Surrogate-model predictions

| Formula | Functional | Remark | Result |
|---|---|---|---|
| film of TmTl(100) on Ba2SnO4(001) | ML-predicted r2SCAN+rVV10 | this method failed a lab check: work of separation | work of interfacial separation 1.46 J/m^2 |
| film of Ti5Se4(100) on cubic GaN(110) | ML-predicted r2SCAN+rVV10 | this method failed a lab check: work of separation | work of interfacial separation 0.74 J/m^2 |
| La(001) on Mo2C(111) (ζ-Fe2N structure) | ML-predicted r2SCAN+rVV10 | this method has passed no lab check, and failed one on pairs that react | work of separation (WoS) 3.08 J/m^2 |
| Fm-3m LaH2(111) on Cmcm TiSi2(021) | ML-predicted r2SCAN+rVV10 | - | work of interfacial separation 2.13 J/m^2 |